Li$_3$MgNiO$_2$F$_3$ (space group P$\bar{1}$) was studied in ML-HSE06, where its electronic permittivity equals 2.6.
BaP$_{13}$IrOsPt$_5$ (space group P2$_1$/m) was studied in ML-r2SCAN, where its electronic permittivity by r2SCAN equals 17.
Within ML-PBE0, Zr$_3$Sc$_3$SiSbO$_{15}$ (space group P2/c) is found to have an electronic permittivity of 4.0.
NaIn$_5$Hf$_2$(BO$_3$)$_8$ (space group R$\bar{3}$) was studied in ML-r2SCAN, where its electronic permittivity by r2SCAN equals 3.3.
Within ML-r2SCAN, Ga$_2$Ti$_2$O$_7$ (space group P2$_1$/c) is found to have an electronic permittivity of 3.9.
Within ML-HSE06, Ba4TeSeS2 (space group P2/m) is found to have an electronic permittivity of 4.7.
Within ML-HSE06, MgInCrF$_6$ (space group P$\bar{3}$1c) is found to have an electronic permittivity of 2.5.
Within ML-PBEsol+U, Hg$_2$Te$_2$Pt$_2$S$_3$O$_9$ (space group P$\bar{3}$1c) is found to have an electronic permittivity of 5.8.
Within ML-r²SCAN and r²SCAN+rVV10, Ba4Hf2TeSe6S (space group Immm) is found to have an electronic permittivity of 7.4.
AsVO$_5$ (space group P2$_1$2$_1$2$_1$) was studied in ML-HSE06, on the structure from r²SCAN+rVV10, where its electronic permittivity in HSE06 equals 3.7.
Within ML-r2SCAN, ZnIn$_4$P$_4$S (space group Cc) is found to have an electronic permittivity by r2SCAN of 9.
SrZrN2 (space group P3m1) was studied in ML-HSE06, where its electronic permittivity equals 7.0.